# Estimates from a network trained on simulations (not simulated directly)

ML-r2SCAN run on CdRh4Tm3 (space group R-3m, No. 166) finished: volume-specific absorption cross-section σ_abs/V of a small sphere in H₂O (400–700 nm) = 22.8 μm²/μm³
ML-r2SCAN run on Zn2Pt2Ba (space group I4/mmm, No. 139) finished: volume-specific absorption cross-section σ_abs/V of a small sphere in H₂O (400–700 nm) = 18.0 μm²/μm³
ML-r2SCAN run on Zn2IrMg9 (space group P4/mmm, No. 123) finished: volume-specific absorption cross-section σ_abs/V of a small sphere in H₂O (400–700 nm) = 11.4 μm²/μm³
ML-r2SCAN+rVV10 run on SnEu2La9CaN7 (space group P4/mmm, No. 123) finished: volume-specific absorption cross-section σ_abs/V of a small sphere in H₂O (400–700 nm) = 16.4 μm²/μm³
ML-r2SCAN run on CaCuNi2Al (space group I-4m2) finished: volume-specific absorption cross-section σ_abs/V of a small sphere in H₂O (400–700 nm) = 19.9 μm²/μm³
ML-r2SCAN run on Ti3NbTe (space group P-1) finished: volume-specific absorption cross-section σ_abs/V of a small sphere in H₂O (400–700 nm) = 13.0 μm²/μm³
ML-r2SCAN run on InAu2AgMg2Y3 (space group Amm2, No. 38) finished: volume-specific absorption cross-section σ_abs/V of a small sphere in H₂O (400–700 nm) = 20.7 μm²/μm³
ML-r2SCAN run on Ga3Ge2Te2As2Ir (space group R-3m, No. 166) finished: volume-specific absorption cross-section σ_abs/V of a small sphere in H₂O (400–700 nm) = 6.81 μm²/μm³
ML-r2SCAN+rVV10 run on PtMg5Te4 (space group I4/mmm, No. 139) finished: volume-specific absorption cross-section σ_abs/V of a small sphere in H₂O (400–700 nm) = 7.39 μm²/μm³
ML-r2SCAN run on Pd3Cu14Ca10 (space group Pnma, No. 62) finished: volume-specific absorption cross-section σ_abs/V of a small sphere in H₂O (400–700 nm) = 28.8 μm²/μm³
ML-r2SCAN run on Cu2PSe4 (space group I-42m, No. 121) finished: volume-specific absorption cross-section σ_abs/V of a small sphere in H₂O (400–700 nm) = 7.36 μm²/μm³
ML-r2SCAN run on IrRhNiLa (space group Cm, No. 8) finished: volume-specific absorption cross-section σ_abs/V of a small sphere in H₂O (400–700 nm) = 12.9 μm²/μm³
ML-r2SCAN run on AlAg4La (space group Cmmm, No. 65) finished: volume-specific absorption cross-section σ_abs/V of a small sphere in H₂O (400–700 nm) = 30.5 μm²/μm³
ML-r2SCAN run on Zn2Zr6Ba (space group C2/m, No. 12) finished: volume-specific absorption cross-section σ_abs/V of a small sphere in H₂O (400–700 nm) = 15.0 μm²/μm³
ML-r2SCAN run on Fe4PtY (space group F-43m, No. 216) finished: volume-specific absorption cross-section σ_abs/V of a small sphere in H₂O (400–700 nm) = 15.5 μm²/μm³
ML-r2SCAN run on Fe2VHf (space group R3m, No. 160) finished: volume-specific absorption cross-section σ_abs/V of a small sphere in H₂O (400–700 nm) = 11.8 μm²/μm³
ML-r2SCAN run on Ti2CoS4 (space group C2/m, No. 12) finished: volume-specific absorption cross-section σ_abs/V of a small sphere in H₂O (400–700 nm) = 14.9 μm²/μm³
ML-r2SCAN run on MgSi3Sn7As2Ir4 (space group Imma, No. 74) finished: volume-specific absorption cross-section σ_abs/V of a small sphere in H₂O (400–700 nm) = 9.0 μm²/μm³
ML-r2SCAN run on VNb5Ta4 (space group P4/mmm, No. 123) finished: volume-specific absorption cross-section σ_abs/V of a small sphere in H₂O (400–700 nm) = 14.6 μm²/μm³
ML-r2SCAN run on Ta5Ir3 (space group C2/m) finished: volume-specific absorption cross-section σ_abs/V of a small sphere in H₂O (400–700 nm) = 10.5 μm²/μm³
ML-r2SCAN run on Ti6AuSb (space group Pm-3) finished: volume-specific absorption cross-section σ_abs/V of a small sphere in H₂O (400–700 nm) = 17.5 μm²/μm³
ML-r2SCAN run on Ba2ZrRh4As3 (space group P-4m2) finished: volume-specific absorption cross-section σ_abs/V of a small sphere in H₂O (400–700 nm) = 13.2 μm²/μm³
ML-r2SCAN run on CuZrSr (space group C2/m, No. 12) finished: volume-specific absorption cross-section σ_abs/V of a small sphere in H₂O (400–700 nm) = 23.5 μm²/μm³
ML-r2SCAN run on Sn5Ga3Sm2 (space group Ibam, No. 72) finished: volume-specific absorption cross-section σ_abs/V of a small sphere in H₂O (400–700 nm) = 10.1 μm²/μm³